Estimated by a model fitted to DFT

compound; theory; remark; work of separation [J/m²]
cubic VH₂(111)/tetragonal CoPt(100); ML-r2SCAN+rVV10; -; 3.87
CsCl-type LiTl(111)/orthorhombic OsP₂(010); ML-r2SCAN+rVV10; this method failed a lab check: work of separation; 1.79
hexagonal Zr₅Si₃(10-10)/bcc Nb(110); ML-r2SCAN+rVV10; -; 4.5
P212121 Ag2GeO3(001) on P21/m ZrSe3(001); ML-r2SCAN+rVV10; -; 0.74
Cmcm NbB(001) on I41/amd TaBO4(110); ML-r2SCAN+rVV10; this method failed a lab check: work of separation; 1.81
hexagonal Ta₃AlC₂(0001)/cubic RbBr(100); ML-r2SCAN+rVV10; this method failed a lab check: work of separation; 0.56
cubic V₃Sb(100)/cubic LaH₂(111); ML-r2SCAN+rVV10; -; 2.01
hexagonal TiB₂(0001)/cubic NdB₆(111); ML-r2SCAN+rVV10; -; 4.26
monoclinic LaTaO₄(001)/tetragonal BiOF(001); ML-r2SCAN+rVV10; -; 0.8
orthorhombic V₃B₄(110)/orthorhombic PdP₂O₆(010); ML-r2SCAN+rVV10; this method failed a lab check: work of separation; 1.36
I4/mmm TiAl3(001) on Pnnm FeSe2(101); ML-r2SCAN+rVV10; this method failed a lab check: work of separation; 2.33
rhombohedral Ni₃Se₂(10-11)/monoclinic Gd₃BiO₃(100); ML-r2SCAN+rVV10; this method failed a lab check: work of separation; 1.05
orthorhombic CuTe(001)/L12 ScRh₃(110); ML-r2SCAN+rVV10; -; 2.13
anti-ThCr2Si2-type Gd₂BiO₂(001)/orthorhombic BaPd(010); ML-r2SCAN+rVV10; -; 1.44
cubic TiC(100)/AlB2-type YSi₂(10-10); ML-r2SCAN+rVV10; -; 1.9
cubic NbC(100)/hexagonal Zr(0001); ML-r2SCAN+rVV10; -; 3.57
monoclinic LuNbO₄(010)/cubic Rb₂TeCl₆(100); ML-r2SCAN+rVV10; -; 0.3
orthorhombic Pd₃B(001)/MAX-phase Ti₂GaN(10-10); ML-r2SCAN+rVV10; -; 2.38
hexagonal Nb₂AlC(0001)/orthorhombic TlF(100); ML-r2SCAN+rVV10; this method failed a lab check: work of separation; 1.15
C15 YRh₂(110)/orthorhombic ZnSb(100); ML-r2SCAN+rVV10; this method failed a lab check: work of separation; 2.62
orthorhombic Hf₃AlN(021)/cubic LaMg(110); ML-r2SCAN+rVV10; -; 2.5
Pm-3m LaMg(100) on I4/mmm Mn3Ga(001); ML-r2SCAN+rVV10; -; 2.39
fcc Ni(100)/α-BiNbO₄(010); ML-r2SCAN+rVV10; this method failed a lab check: work of separation; 0.73
P42/mnm Ti2N(210) on Pnnm RuAs2(010); ML-r2SCAN+rVV10; this method failed a lab check: work of separation; 3.45